Rough figures, taken from calculations and perturbed at random

| Crystal | Case | Theory | Binding energy (positive if they attract) (Zr_Hf(0) + H_i(-1) → Zr_Hf–H_i(-1)) [eV] |
|---|---|---|---|
| polar orthorhombic HfO2 | Zr_Hf-H_i pair | approximate HSE06 | -0.16 |